Machine-learning estimates, not calculations

ML-estimated HSE06 gives F on O's site next to P on O's site in monoclinic HfO2 a complex binding energy for total charge +8 of -1.3 eV. ML-estimated HSE06 gives the nearest-neighbour pair of substitutional Te on the Si site and one Se atom in place of a host Si atom in 4H-SiC a binding energy of the pair in charge state 0 of 0.67 eV. ML-HSE06 predicts that S on Si's site next to interstitial Li in diamond cubic Si (space group Fd-3m) has a binding energy in the neutral charge state of 0.78 eV. ML-HSE06 gives the Li_Al-V_O complex in α-Al2O3 a charge-neutral pair binding energy of 7.49 eV. ML-estimated HSE06 gives the Be_i-Cl_i pair in β-Ga2O3 a binding energy for E_F pinned at the host's own trapped hole's level of -0.37 eV. ML-estimated HSE06 predicts that Mg substituting for Ga paired with K occupying one Ga site at nearest-neighbour distance in wurtzite GaN (space group P63mc) has a binding energy with pair and constituents neutral of 1.07 eV. ML-HSE06 predicts that a vanadium interstitial defect neighboring Ba at the Zr position in monoclinic ZrO₂ has a pair binding energy (energy cost of separating the pair) for Fermi energy at the conduction band edge of 0.04 eV. ML-HSE06 gives Sr replacing a Si atom next to interstitial H in α-quartz SiO2 a neutral-state association energy of 6.11 eV.